# ML estimates for materials that may not exist (not calculations)

Task: estimate the ML-r²SCAN+rVV10 result for Ag2CoSnTe4 in P4mm.
Answer: vibrational free energy at 298 K -65 meV atom⁻¹

Task: estimate the ML-r2SCAN meta-GGA result for ScMg6Ge6 in P6/mmm.
Answer: vibrational free energy at 298 K -18 meV atom⁻¹

Task: estimate the ML-r2SCAN meta-GGA result for Ga4SnO8 in C2/m.
Answer: vibrational free energy at 298 K 50 meV atom⁻¹

Task: estimate the ML-r2SCAN meta-GGA result for potassium metaphosphate (KPO3) in C2/c.
Answer: vibrational free energy at 298 K 51 meV atom⁻¹

Task: estimate the ML-r²SCAN+U+rVV10 result for tin(IV) fluoride (SnF4) in P21/c.
Answer: vibrational free energy at 298 K 21 meV atom⁻¹

Task: estimate the ML-r2SCAN meta-GGA result for Y2(TeO3)3 in P-1.
Answer: vibrational free energy at 298 K 27 meV atom⁻¹

Task: estimate the ML-r2SCAN meta-GGA result for CsCuZrF7 in P-1.
Answer: vibrational free energy at 298 K -2 meV atom⁻¹

Task: estimate the ML-r²SCAN+U result for calcium tellurate (CaTeO4) in P21/c.
Answer: vibrational free energy at 298 K 46 meV atom⁻¹